Predictions of a model fitted to DFT (not simulated directly):

With ML-r2SCAN with HSE06 band edges, we obtain for a germanium-on-copper antisite defect in Cu<sub>2</sub>GeHfS<sub>4</sub> (I-42m, No. 121) (in the growth that favours it most) (remark: further charges may be stable) a ΔE<sub>f</sub>(q = +1) with the Fermi energy at the VBM of 0.33 eV.